* Sr3Al2Ga2Cu6Pt [Pnma]: ML-r2SCAN plasma energy ħω_p 3.23 eV
* La2Ag5Zn12 [P3m1]: ML-HSE06 estimated E_gap 0.00 eV
* K3Ag3As2 [R-3m], Sr_Ag: ML-DD-RSH-CAM (remark: further charges may be stable) transition level ε(+/0) measured from the VBM 1.66 eV
* In7AlAs8 [F-43m], Sn_In: ML-r²SCAN+rVV10 with HSE06 band edges (remark: further charges may be stable) transition level ε(0/-) measured from the VBM 1.13 eV
* Ni2SnGeRh28 [R3m]: ML-r2SCAN plasma energy ħω_p 4.11 eV
* LiEuGeSe4 [Pnma]: ML-HSE06 estimated E_gap 0.54 eV
* Ac2YBr3O3 [Pmmn]: ML-r²SCAN+U+rVV10 hole eff. mass 2.01 m0
* Ge (001) covered by Ta2AlC: ML-r²SCAN with HSE06 band edges (remark: this method failed a lab check) electron Schottky barrier 0.45 eV